Machine-learning estimates, not calculations

Q: What does ML-estimated HSE06 give for N in place of one O atom paired with a Zn atom occupying a Si site in α-quartz SiO2 (remark: shallow levels aren't counted)?
A: The CBM-referenced depth of ε(-1/-2) is 3.24 eV.

Q: What does estimated HSE06 give for substitutional aluminum on the zirconium sublattice paired with silicon replacing a zirconium atom in monoclinic ZrO2 (space group P21/c) (remark: shallow levels aren't counted)?
A: The charge transition level (0/-1) below the conduction band minimum is 4.2 eV.

Q: What does surrogate HSE06 give for Be on Hf's site next to N on O's site in HfSiO4 (space group I41/amd) (remark: shallow levels aren't counted)?
A: The -2/-3 thermodynamic level below the CBM is 3.26 eV.

Task: estimate the ML-predicted HSE06 result for H at an interstitial site and Se at a site normally held by O on neighbouring sites in tetragonal SrTiO3 (remark: shallow levels aren't counted).
Answer: +5/+3 level below the conduction band minimum 2.55 eV